Estimated by a model fitted to DFT

- Ta2B(101) [I4/mcm]/BaSrTi2O6(100) [I4mm] [perovskite (110)]: surrogate r²SCAN+rVV10 (remark: this method failed a lab check: work of separation) interfacial work of separation 2.37 J m-2
- LiC(011) [Immm]/SrSe(100) [Fm-3m]: surrogate r²SCAN+rVV10 interfacial work of separation 0.48 J m-2
- Cu2GeTe3(010) [Imm2]/LaInO3(001) [Pnma]: surrogate r²SCAN+rVV10 (remark: this method failed a lab check: work of separation) interfacial work of separation 1.04 J m-2
- Pm-3n Cr3Si(110) on P212121 KAs(001): surrogate r²SCAN+rVV10 (remark: this method failed a lab check: work of separation) interfacial work of separation 1.7 J m-2
- LaNbO4(010) [C2/c]/Na2Te(111) [Fm-3m]: surrogate r²SCAN+rVV10 interfacial work of separation 0.39 J m-2
- TaO2(100) [P4_2/mnm]/PdGa(100) [P2_13]: surrogate r²SCAN+rVV10 interfacial work of separation 1.08 J m-2
- BaSnO3(110) [Pm-3m]/Ca3BiN(110) [Pm-3m]: surrogate r²SCAN+rVV10 interfacial work of separation 1.2 J m-2
- R-3m PtCoO2(01-12) on Pm-3m FeCo(110): surrogate r²SCAN+rVV10 interfacial work of separation 3.19 J m-2